Estimated by a model fitted to DFT

With estimated r2SCAN+rVV10, we obtain for tetragonal Ba2ZnN2(110) on tetragonal MgH2(110) an interface separation energy of 0.84 J/m².
With estimated r2SCAN+rVV10, we obtain for tetragonal TiAl3(001) on tetragonal Sn(101) an interface separation energy of 2.32 J/m².
With estimated r2SCAN+rVV10, we obtain for trigonal Ni2In3(10-10) on orthorhombic Hf3AlN(021) an interface separation energy of 3.35 J/m².
With estimated r2SCAN+rVV10, we obtain for tetragonal NiF2(110) on cubic KCl(100) an interface separation energy of 0.4 J/m².
With estimated r2SCAN+rVV10, we obtain for tetragonal NbAs(001) on orthorhombic Nb3B4(001) an interface separation energy of 4.19 J/m².
Calculations on bcc Nb(111) on cubic LaPt2(111) with estimated r2SCAN+rVV10 yield an interface separation energy of 3 J/m².
Calculations on fcc Ag(100) on cubic AlAs(110) with estimated r2SCAN+rVV10 (remark: this method failed a lab check: work of separation) yield an interface separation energy of 1.16 J/m².
Calculations on rhombohedral Bi4Se3(0001) on cubic RhSi(111) with estimated r2SCAN+rVV10 yield an interface separation energy of 1.45 J/m².